Values estimated by a neural network for possibly hypothetical materials.

1. Y2TaS5(0001) surface (R-3m): ML-RPBE adsorption energy of OH calculated with the RPBE functional 0.54 eV
2. Mg4Ag2Ga5 (P2/m), neutral missing gallium atom, Ga-rich: ML-r²SCAN formation enthalpy 0.39 eV